# Output of a DFT surrogate for possibly hypothetical materials (not first-principles results)

zinc (Zn) [Fm-3m, No. 225], dilute Be solute
functional: ML-r2SCAN
solution energy relative to the elemental solute: 0.54 eV

zinc hexafluorotitanate (ZnTiF6) [R-3m, No. 166], (02-27)-oriented surface, from the bulk band edges
functional: ML-HSE06
IP: 11.42 eV

amorphous Si0.7Pr0.3O1.85 on GaN
functional: ML-r2SCAN with hybrid band edges
remark: a learned potential made the glass; this method failed a lab check; 4f levels left out
conduction band offset ΔE_c (positive if lower in the semiconductor): 3.19 eV

LaAlO3–Bi0.5Y0.5ScO3 heterointerface, coherently strained to (001)-oriented LaAlO3
functional: an ML model of a dielectric-dependent hybrid with spin–orbit coupling
remark: this method failed a lab check
conduction band offset ΔE_c (positive if lower in the first layer): -0.38 eV

Lu5CN4 [P4/mmm]
functional: ML-r2SCAN
intrinsic resistivity at 300 K: 30.7 micro-ohm cm

Co2OsB4 [Immm, No. 71]
functional: ML-r2SCAN
predicted bandgap: 0.00 eV

Ru3S5F2 [R-3, No. 148]
functional: ML-r2SCAN+rVV10
hole effective mass: 3.16 m₀

Mg26BeO27 [Fm-3m], at 300 K
functional: ML-r2SCAN
phonon thermal conductivity of the isotopically pure crystal: 27.0 W/m-K

In(001) contact to monolayer WSSe (Se side down)
functional: ML-r2SCAN+rVV10
rigid work of separation: 0.38 J/m^2

CoGa3Mg2 [P6/mmm, No. 191], (11-20)-oriented surface
functional: ML-RPBE
E_ads(H) from RPBE: -0.25 eV

WSn5O13 [P-1, No. 2]
functional: ML-r2SCAN
bulk modulus K: 194 GPa

In2BaP2 [P2_1/m, No. 11], (100)-oriented surface
functional: ML-r2SCAN+rVV10
surface formation energy: 0.75 J/m^2